Rough figures, taken from calculations and perturbed at random

α-Al2O3 in R-3c, single Mg atom replacing Al paired with Mg on the Al sublattice at nearest-neighbour distance; approximate HSE06; 0/-1 ionization level above the VBM 1.13 eV
ferroelectric orthorhombic HfO2, Y-on-Hf substitution with C substituting for O as its nearest neighbour; approximate HSE06; thermodynamic -1/-2 level above the valence band 3.23 eV
hexagonal GaN, Be_Ga-S_N pair; approximate HSE06; binding energy of the neutral pair 3.62 eV
α-quartz SiO2, Au_i in charge state +1; approximate HSE06; energy barrier for diffusion (excluding formation) (along [0 0 1]) 0.17 eV
4H-SiC in P63mc, vacant C site as a nearest neighbour of the H_i defect; approximate HSE06; reaction energy gain for v_C(+2) + H_i(+1) → v_C–H_i(+3) 0.63 eV
InGaZnO4 in P2/m, V_In defect next to W substituting for In, an ordered alloy; approximate HSE06 (remark: W_In(+3) may not be converged); energy gain upon W_In(+3) + v_In(-2) → W_In–v_In(+1) 3.08 eV
HfZrO4 in Pc, 1NN complex of the Zr vacancy with one F atom in place of a host O atom, an ordered alloy; approximate HSE06 (remark: the host may rearrange around F_O–v_Zr(0); F_O–v_Zr can rearrange into a lower defect); 0/-1 level, VBM-referenced 1.77 eV
HfSiO4, interstitial Cl, q = +1, zircon-type; approximate HSE06 (remark: The lowest form's or the saddle's largest moves, in the smaller cell and then in HSE06, add up to over 0.8 Å, so HSE06's value is less sure); rate-limiting migration barrier (along [0 0 1]) 0.07 eV